Estimated by a model fitted to DFT

According to ML-predicted r²SCAN+rVV10, cubic Pb(111)/cubic LaRh2(111) has an ideal work of separation of 2.27 J m⁻².
At the ML-predicted r²SCAN+rVV10 level, R-3m Y2C(10-14) on I-42d CaGeN2(110) (remark: this method failed a lab check: work of separation) shows an ideal work of separation of 2.6 J m⁻².